Machine-learning estimates, not calculations

α-quartz SiO2, Mg on Si's site next to a vacancy of Si by ML-HSE06 (remark: shallow levels aren't counted) => transition level above valence band (-4/-5) 6.52 eV